Note: every value here is a machine-learned estimate of the named method's result; none was calculated or measured. Some random noise has been added.

For the Zn–Au complex (Zn_Ge–Au_i) in zinc-blende SiGe (F-43m, No. 216, ordered mixed crystal), surrogate HSE06 hybrid DFT gives the binding energy of the complex for neutral defects (positive = bound) as about 1.7 eV.
For the E_bind (positive = bound) for neutral pair from neutral constituents of As on O's site next to Na on Zn's site in InGaZnO4 (P2/m, an ordered alloy), surrogate HSE06 hybrid DFT yields about 0.5 eV.
With surrogate HSE06 hybrid DFT, the binding energy (positive if they attract) (between neutral defects) for As on Ge's site next to interstitial Mn in diamond-cubic Ge (Fd-3m) is 0.2 eV.
The surrogate r2SCAN meta-GGA number for the relaxed separation work (lower of the values for leaving the impurity on the film or on the substrate) of TaN (110) (rock salt structure) coated with CuAu (101), with B at a coverage of 3/4 ML at the boundary (remark: not checked against measurements) is 2.0 J/m².
Modelling a vacancy decorated with two Si and two Bi on adjacent substitutional sites in Ge with surrogate HSE06 hybrid DFT, one finds that the vacancy-dopant cluster binding energy (amount by which the neutral cluster lies below all its isolated neutral parts) is 3.3 eV.
Surrogate r2SCAN meta-GGA predicts the relaxed adhesion energy (work per area to split the interface, minimized over which surface keeps the impurity) for CoAl (110) on Co-terminated CoSi (111) (FeSi type) with B impurities at 1.2e15 cm⁻² between them (remark: not checked against measurements) to be 2.39 J/m².
Modelling Se on P's site next to vanadium on In's site in zinc-blende InP (F-43m) with surrogate HSE06 hybrid DFT, one finds that the binding energy for neutral defects (energy cost of separating the pair) is about 0.8 eV.
If surrogate HSE06 hybrid DFT is used for the C-vacancy pair (CMo–VS) in 2H-MoS₂, the resulting binding energy for neutral defects (positive means attraction) is 1.8 eV.
Density functional theory with surrogate HSE06 hybrid DFT puts the binding energy E_b (neutral defects, energy released on pairing) for the Ga_Si–Re_Ge complex in zincblende SiGe (F-43m, #216, an ordered alloy) at about -0.3 eV.
Surrogate r2SCAN meta-GGA best-site segregation energy (interface minus semiconductor interior) for Ta at an interstitial site where Ba0.8La0.2O1.1 meets Si (001) (remark: an idealized interface; a learned potential made the glass): about -0.27 eV.
In surrogate HSE06 hybrid DFT, the pair binding energy (neutral pair from neutral constituents, energy released on pairing) associated with Cu on a lattice site paired with Ga on a lattice site in diamond-cubic germanium (Fd-3m, No. 227) is 0.39 eV.
